According to ML-r²SCAN, amorphous ZrO2 covered by Zr3Sr (remark: a learned potential made the glass) has an unrelaxed work of adhesion of 3.17 J m⁻².

According to ML-r²SCAN, amorphous Al2O3 covered by Ta3W (remark: a learned potential made the glass) has an unrelaxed work of adhesion of 3.08 J m⁻².